Provenance: each value below was estimated by a machine-learned model emulating the named method, and none was calculated or measured. Some random noise has been added.

Next is Sr(111) in contact with Ta₂C(011̄1) across an interface containing chromium at an areal density of 10.8 nm^-2 (remark: this method has passed no lab check, and failed one on pairs that react), where estimated r2SCAN+rVV10 puts the film-substrate work of separation (including relaxation, with the impurity remaining on the surface where it is more stable) at 2.2 J/m2.
Within estimated r2SCAN+rVV10, the relaxed work of separation (impurity left on the energetically preferred surface) for the Ag(111)/α-cristobalite-type SiO₂(111) boundary decorated with 2.9 atoms/nm² of boron (remark: this method failed a lab check: a work of adhesion's change between two substrates) comes to about 0.9 J/m2.
With exchange and correlation described by estimated r2SCAN+rVV10, the relaxed separation work (lower of the values for leaving the impurity on the film or on the substrate) for Au(111) in contact with SrMoO₄(001) across an interface containing an amount of oxygen equivalent to 0.93 ML (remark: this method failed a lab check: a work of adhesion's change between two substrates) is 0.6 J/m2.
The relaxed work of separation obtained with estimated r2SCAN+rVV10 for an interface holding 1.29 ML of hydrogen between Tl(0001) and B-terminated TaB₂(0001) (remark: this method has passed no lab check, and failed one on pairs that react) is 0.6 J/m2.
The estimated r2SCAN+rVV10 number for the film-substrate work of separation (including relaxation, with the impurity remaining on the surface where it is more stable) of α-cristobalite-type SiO₂(101) coated with Rh(111), with oxygen impurities at 9.8e14 cm⁻² at the boundary (remark: this method failed a lab check: a work of adhesion's change between two substrates) is 0.3 J/m2.
Method: estimated DFT-r2SCAN; property: relaxed film-substrate work of separation; structure: Bi(0001) on TaN-terminated tungsten carbide-type TaN(101̄1) with boron at 1/2 monolayer coverage where the two meet (remark: not checked against measurements); value: 0.6 J/m2.
Estimated r2SCAN+rVV10 predicts the film-substrate work of separation (including relaxation, with the impurity remaining on the surface where it is more stable) for Cu(111) bonded to TaSi₂(0001) with 1.4e15 carbon atoms per square centimetre in between (remark: this method has passed no lab check, and failed one on pairs that react) to be 2.5 J/m2.
Note on ε-TaN-type TaN(101̄1) covered first with 2.9e14 boron atoms per square centimetre and then with Y(0001) (remark: this method has passed no lab check, and failed one on pairs that react): relaxed work of adhesion with estimated r2SCAN+rVV10 is about 3.7 J/m2.
